Co3Ti(PO4)4 (No. 6) by ML-r²SCAN+U => effective mass of a hole (m*h) 7.7 mₑ
cubic YB6(110)/cubic Cu3TaS4(110) interface by ML-r²SCAN+rVV10 (remark: this method failed a lab check) => work of separation per unit area 1.27 J/m2
Fe(110)/BeAl2O4(100) by ML-r²SCAN+rVV10 with HSE06 band edges => ΦBn 4.70 eV
Ge/Al0.5In0.5P heterojunction, coherently strained to (001)-oriented In0.0625Al0.9375As by ML-HSE06+SOC (remark: this method failed a lab check) => VBO (first layer − the second layer) 1.31 eV